Predictions of a model fitted to DFT (not simulated directly).

## Nb(110) on GeO2(101) (rutile structure)
ML-r2SCAN+rVV10 with HSE06 band edges results
n-type Schottky barrier height: 0.4 eV

## Cr(110) bonded to bismite-type Bi2O3(010)
ML-r2SCAN+rVV10 with HSE06 band edges results
n-type Schottky barrier height: 0.9 eV

## Ir(111) on LiYF4(112) (scheelite structure)
ML-r2SCAN+rVV10 with HSE06 band edges results
n-type Schottky barrier height: 4.9 eV

## Ni(001) bonded to scheelite-type LiYF4(101)
ML-r2SCAN+rVV10 with HSE06 band edges results
n-type Schottky barrier height: 4.1 eV

## Sb(0001) on Zr-ended SrZrO3(010) (orthorhombic perovskite structure)
ML-r2SCAN+rVV10 with HSE06 band edges results
n-type Schottky barrier height: 2.9 eV

## NiAl(110) bonded to sinoite-type Si2N2O(010)
ML-r2SCAN+rVV10 with HSE06 band edges results
n-type Schottky barrier height: 4.1 eV

## Ir(001) bonded to ilmenite-type MgTiO3(10−14)
ML-r2SCAN+rVV10 with HSE06 band edges results
n-type Schottky barrier height: 1.7 eV

## Ag(111) bonded to La-terminated X1 oxyorthosilicate-type La2SiO5(010)
ML-r2SCAN+rVV10 with HSE06 band edges results
n-type Schottky barrier height: 2.6 eV

## CuAu(101) on LaOBr(001) (matlockite structure)
ML-r2SCAN+rVV10 with HSE06 band edges results
n-type Schottky barrier height: 1.8 eV

## Na(110) bonded to fluorite-type ThO2(110)
ML-r2SCAN+rVV10 with HSE06 band edges results
n-type Schottky barrier height: 1.8 eV

## Ni(001) on LiTaO3(10−10) (lithium niobate structure)
ML-r2SCAN+rVV10 with HSE06 band edges results
n-type Schottky barrier height: 1.5 eV

## Os(0001) on NaCl(001) (rock salt structure)
ML-r2SCAN+rVV10 with HSE06 band edges results
n-type Schottky barrier height: 3.3 eV

## Co(0001) bonded to scheelite-type CaWO4(001)
ML-r2SCAN+rVV10 with HSE06 band edges results
n-type Schottky barrier height: 1.4 eV

## Ta(110) bonded to rock salt-type LiF(001)
ML-r2SCAN+rVV10 with HSE06 band edges results
n-type Schottky barrier height: 5.0 eV

## Li(110) bonded to rock salt-type NaF(110)
ML-r2SCAN+rVV10 with HSE06 band edges results
n-type Schottky barrier height: 1.3 eV

## Ag(001) bonded to Sn-terminated orthorhombic perovskite-type CaSnO3(010)
ML-r2SCAN+rVV10 with HSE06 band edges results
n-type Schottky barrier height: 1.4 eV

## Ta(110) bonded to SnO2-terminated cubic perovskite-type BaSnO3(001)
ML-r2SCAN+rVV10 with HSE06 band edges results
n-type Schottky barrier height: -0.7 eV

## Ni(001) bonded to rock salt-type BaO(001)
ML-r2SCAN+rVV10 with HSE06 band edges results
n-type Schottky barrier height: 1.1 eV

## Ir(111) bonded to lithiophosphate-type Li3PO4(010)
ML-r2SCAN+rVV10 with HSE06 band edges results
n-type Schottky barrier height: 4.7 eV

## Rh(111) bonded to valentinite-type Sb2O3(100)
ML-r2SCAN+rVV10 with HSE06 band edges results
n-type Schottky barrier height: 1.5 eV

## NiAl(110) bonded to rock salt-type LiCl(001)
ML-r2SCAN+rVV10 with HSE06 band edges results
n-type Schottky barrier height: 4.5 eV

## Zr(0001) bonded to orthorhombic perovskite-type YAlO3(001)
ML-r2SCAN+rVV10 with HSE06 band edges results
n-type Schottky barrier height: 2.6 eV

## In(101) bonded to M′-fergusonite-type YTaO4(−111)
ML-r2SCAN+rVV10 with HSE06 band edges results
n-type Schottky barrier height: 1.4 eV

## Sc(0001) bonded to fluorite-type CdF2(111)
ML-r2SCAN+rVV10 with HSE06 band edges results
n-type Schottky barrier height: 0.1 eV

## Rh(111) on CaF2(110) (fluorite structure)
ML-r2SCAN+rVV10 with HSE06 band edges results
n-type Schottky barrier height: 4.8 eV

## TiN(001) bonded to lithium metasilicate-type Li2SiO3(100)
ML-r2SCAN+rVV10 with HSE06 band edges results
n-type Schottky barrier height: 1.9 eV

## AgMg(110) on AlPO4(10−12) (berlinite structure)
ML-r2SCAN+rVV10 with HSE06 band edges results
n-type Schottky barrier height: 2.2 eV

## Pt3Sn(111) on GeO2(0001) (quartz structure)
ML-r2SCAN+rVV10 with HSE06 band edges results
n-type Schottky barrier height: 0.8 eV

## Al(001) on PbWO4(101) (scheelite structure)
ML-r2SCAN+rVV10 with HSE06 band edges results
n-type Schottky barrier height: 1.4 eV

## Tl(0001) bonded to thortveitite-type Sc2Si2O7(111)
ML-r2SCAN+rVV10 with HSE06 band edges results
n-type Schottky barrier height: 1.8 eV

## Ir(001) bonded to orthorhombic perovskite-type NaTaO3(120)
ML-r2SCAN+rVV10 with HSE06 band edges results
n-type Schottky barrier height: 0.9 eV

## Pt(111) bonded to TiO2(110) (brookite type)
ML-r2SCAN+rVV10 with HSE06 band edges results
n-type Schottky barrier height: 0.8 eV